Machine-learning estimates, not calculations

Q: What does ML-estimated r2SCAN+rVV10 give for the Cu2SnTe3(101)/NbB(010) interface?
A: The work of separation is 2.88 J/m².

Q: What does ML-estimated r2SCAN+rVV10 give for the TaN(11-20) [P-62m]/Th(110) interface?
A: The work of separation is 3.02 J/m².

Q: What does ML-estimated r2SCAN+rVV10 give for the Rh2P(100)/Ba2NF(10-14) interface (remark: this method failed a lab check: work of separation)?
A: The work of separation is 2.51 J/m².

Task: estimate the ML-estimated r2SCAN+rVV10 result for the Bi2Se3(0001)/BaCu2S2(101) interface.
Answer: work of separation 0.46 J/m²

Task: estimate the ML-estimated r2SCAN+rVV10 result for the Bi2S3(100)/CaF2(110) interface.
Answer: work of separation 0.33 J/m²

Q: What does ML-estimated r2SCAN+rVV10 give for the CoSn2(110)/PbCl2(001) interface (remark: this method failed a lab check: work of separation)?
A: The work of separation is 0.39 J/m².

Q: What does ML-estimated r2SCAN+rVV10 give for a film of Ni(001) on Ti5Si3(10−10) (remark: this method has passed no lab check, and failed one on pairs that react)?
A: The work of separation is 5.2 J/m².

Task: estimate the ML-estimated r2SCAN+rVV10 result for the NaLuS2(0001)/Ag3PSe4(010) interface.
Answer: work of separation 0.4 J/m²

Q: What does ML-estimated r2SCAN+rVV10 give for the Li(110)/Tb2O2Te(103) interface (remark: this method failed a lab check: work of separation)?
A: The work of separation is 1.29 J/m².

Task: estimate the ML-estimated r2SCAN+rVV10 result for Pnma TiB(001) on Im-3m Nb(110).
Answer: work of separation 4.64 J/m²

Task: estimate the ML-estimated r2SCAN+rVV10 result for the Ba2OTe(001)/Ba2PbO4(001) interface.
Answer: work of separation 0.44 J/m²

Q: What does ML-estimated r2SCAN+rVV10 give for Fm-3m Al(100) on Pnma GdScO3(001) (remark: this method failed a lab check: work of separation)?
A: The work of separation is 1.3 J/m².

Q: What does ML-estimated r2SCAN+rVV10 give for the Pd7Se4(100)/Y3Ge4(001) interface?
A: The work of separation is 2.93 J/m².

Q: What does ML-estimated r2SCAN+rVV10 give for the Pt2Si3(10-10)/Sc5Ge3(10-10) interface?
A: The work of separation is 3.03 J/m².

Q: What does ML-estimated r2SCAN+rVV10 give for the BiAlO3(11-20)/CoF2(100) interface?
A: The work of separation is 1.87 J/m².

Q: What does ML-estimated r2SCAN+rVV10 give for the Ta3AlC2(0001)/VRh3(100) interface?
A: The work of separation is 5.99 J/m².

Task: estimate the ML-estimated r2SCAN+rVV10 result for the SrP(10-10)/InGaO3(0001) interface.
Answer: work of separation 1.78 J/m²

Q: What does ML-estimated r2SCAN+rVV10 give for TiN(001) on Mo2C(110) (ζ-Fe2N structure) (remark: this method has passed no lab check, and failed one on pairs that react)?
A: The work of separation is 2.98 J/m².

Q: What does ML-estimated r2SCAN+rVV10 give for the ScB12(111)/rhombohedral Al2O3(01-12) interface (remark: this method failed a lab check: work of separation)?
A: The work of separation is 1.87 J/m².

Task: estimate the ML-estimated r2SCAN+rVV10 result for Fd-3m TiW(110) [bcc (110)] on P6/mmm CoSn(0001).
Answer: work of separation 5.05 J/m²

Task: estimate the ML-estimated r2SCAN+rVV10 result for P63/mmc V2AlC(10-10) on P4/mmm CoPt(001).
Answer: work of separation 3.29 J/m²

Task: estimate the ML-estimated r2SCAN+rVV10 result for the Cu(100)/Bi2Ru2O7(110) interface.
Answer: work of separation 1.96 J/m²

Task: estimate the ML-estimated r2SCAN+rVV10 result for the SmRh(110)/YGa2(0001) interface.
Answer: work of separation 2.53 J/m²

Task: estimate the ML-estimated r2SCAN+rVV10 result for the Pd3Sn(110)/bcc W(110) interface.
Answer: work of separation 4.54 J/m²

Q: What does ML-estimated r2SCAN+rVV10 give for the AlGa3N4(010) [wurtzite (11-20)]/SnO(001) interface?
A: The work of separation is 0.76 J/m².

Q: What does ML-estimated r2SCAN+rVV10 give for Pm-3n Nb3Au(110) on I23 Bi12GeO20(110) (remark: this method failed a lab check: work of separation)?
A: The work of separation is 3.41 J/m².

Task: estimate the ML-estimated r2SCAN+rVV10 result for the ZnAl2O4(100)/KNiF3(100) interface.
Answer: work of separation 1.61 J/m²

Q: What does ML-estimated r2SCAN+rVV10 give for the Ba3P2O8(0001)/BeSiN2(100) interface?
A: The work of separation is 1.46 J/m².

Q: What does ML-estimated r2SCAN+rVV10 give for the SnO2(100)/Er2O2Se(0001) interface?
A: The work of separation is 1.5 J/m².

Q: What does ML-estimated r2SCAN+rVV10 give for P63/mmc Pm(0001) on P63/mmc Ti3SiC2(0001)?
A: The work of separation is 3.59 J/m².

Task: estimate the ML-estimated r2SCAN+rVV10 result for the Pt2Si(101)/BeS(100) interface (remark: this method failed a lab check: work of separation).
Answer: work of separation 1.29 J/m²

Q: What does ML-estimated r2SCAN+rVV10 give for the Cu(110)/TiS2(0001) interface (remark: this method failed a lab check: work of separation)?
A: The work of separation is 1.65 J/m².